Machine-learning estimates, not calculations

* α-quartz SiO2 (No. 154), tellurium–phosphorus defect pair (TeO–PO): estimated HSE06 (remark: shallow levels aren't counted) transition level below conduction band (0/-1) 3.43 eV
* monoclinic HfO2 (P21/c), Sc on Hf's site next to Ta on Hf's site: ML-predicted HSE06 (remark: shallow levels aren't counted) transition level below conduction band (-1/-2) 0.3 eV
* zinc-blende InP (F-43m), As on In's site next to Ga on P's site: ML-estimated HSE06 (remark: shallow levels aren't counted) transition level below conduction band (0/-1) 0.01 eV
* diamond-cubic Ge (No. 227), titanium–nitrogen defect pair (TiGe–NGe): ML-HSE06 (remark: shallow levels aren't counted) transition level below conduction band (0/-1) 0.51 eV
* Cu2O (Pn-3m), Zr on Cu's site next to interstitial C: surrogate HSE06 (remark: shallow levels aren't counted) transition level below conduction band (0/-1) 0.68 eV
* tetragonal rutile SnO2, cobalt–tin defect pair (Co_i–Sn_O): ML-HSE06 (remark: shallow levels aren't counted) transition level below conduction band (+6/+4) 1.94 eV
* monoclinic ZrO2 (No. 14), lithium–silver defect pair (Li_i–Ag_Zr): ML-estimated HSE06 (remark: shallow levels aren't counted) transition level below conduction band (-1/-2) 3.58 eV
* 4H-SiC, potassium–copper defect pair (K_i–Cu_i): surrogate HSE06 (remark: shallow levels aren't counted) transition level below conduction band (+2/0) 1.01 eV
* monoclinic ordered Hf0.5Zr0.5O2 (No. 7), magnesium–silver defect pair (MgHf–AgZr), an ordered alloy: estimated HSE06 (remark: shallow levels aren't counted) transition level below conduction band (0/-1) 4.67 eV
* wurtzite AlN, oxygen–sodium defect pair (O_i–Na_i): ML-HSE06 (remark: shallow levels aren't counted) transition level below conduction band (+1/-1) 3 eV
* rhombohedral LaAlO3 (R-3c), Ga on La's site next to Sb on Al's site: ML-estimated HSE06 (remark: shallow levels aren't counted) transition level below conduction band (0/-2) 0.78 eV